Estimated by a model fitted to DFT

## beta-Si3N4, complex of a Si-on-N antisite defect and a vanadium interstitial defect
ML-HSE06 results
remark: shallow levels aren't counted
transition level above valence band (0/-1): 4.57 eV